Machine-learning estimates, not calculations

- cubic ScAl3(110) grown on orthorhombic AlInN2(100) [wurtzite (11-20)]: ML-estimated r2SCAN+rVV10 (remark: this method failed a lab check: work of separation) work of separation 2.4 J m⁻²
- Cmcm SrSn(111) on Fd-3m Si(110): ML-estimated r2SCAN+rVV10 (remark: this method failed a lab check: work of separation) work of separation 1.6 J m⁻²
- orthorhombic YCuS2(001) grown on monoclinic LaNbO4(22-1): ML-estimated r2SCAN+rVV10 work of separation 0.7 J m⁻²
- Fm-3m CrN(100) on P-4m2 InGaSb2(100) [zincblende (110)]: ML-estimated r2SCAN+rVV10 work of separation 0.7 J m⁻²